Estimated by a model fitted to DFT

ML-estimated HSE06 gives the Sn_Si-H_i complex in beta-Si3N4 a binding energy of the pair in charge state +1 of 0.1 eV. estimated HSE06 gives the first-neighbour pair formed by substitutional Y on the Zr site and a single Cl interstitial in monoclinic ZrO2 (remark: shallow levels aren't counted) a depth of the 0/-1 level below the CBM of 2.63 eV. ML-HSE06 gives nitrogen at a silicon site beside boron in place of one germanium atom in SiGe, ordered as zinc blende (the real alloy is random) (remark: shallow levels aren't counted) a thermodynamic 0/-1 level above the valence band of 0.67 eV. ML-predicted HSE06 hybrid DFT predicts that a defect pair of a Mg-on-Sr substitution and an interstitial vanadium atom in tetragonal strontium titanium oxide (remark: shallow levels aren't counted) has a transition level above valence band (+2/+1) of 2.75 eV.